Properties predicted by machine learning for materials that may not exist (not calculations).

BiAu₉Sr₂ [R3̄m]
functional: ML-r2SCAN, quasi-harmonic to first order
mean linear thermal expansion at 300 K by r2SCAN: 19.2 10⁻⁶/K

SnCs₂Te₃ [Pbca]
functional: ML-r2SCAN+rVV10
remark: without LO-TO splitting
highest zone-center phonon frequency: 203 cm-1